Estimates for ideal, clean interfaces

compound & method & remark & work of separation [J m⁻²] \\
\hline
PbBr2 (001)/BaS3 (101) stack & surrogate r2SCAN+rVV10 & - & 0.5 \\
Pm-3m TmAu(111) on P21/c MoO2(010) & surrogate r2SCAN+rVV10 & - & 2.5 \\
I-42m V3S(110) on Pm-3m ZrRu(110) & surrogate r2SCAN+rVV10 & - & 3.5 \\
P63/mmc Mg(10-10) on P-3m1 MgO2H2(0001) & surrogate r2SCAN+rVV10 & this method failed a lab check: work of separation & 0.3 \\
ZrSi2 (010)/CuAlTe2 (001) stack & surrogate r2SCAN+rVV10 & this method failed a lab check: work of separation & 1.6 \\
BAs (111)B/CuScS2 (11-20) stack & surrogate r2SCAN+rVV10 & - & 1.4 \\
P63/mmc RhTe(10-10) on P63/mmc InGaO3(11-20) & surrogate r2SCAN+rVV10 & this method failed a lab check: work of separation & 0.6 \\
Nb3B2 (111)/Nb3Si2 (100) stack & surrogate r2SCAN+rVV10 & - & 4.5 \\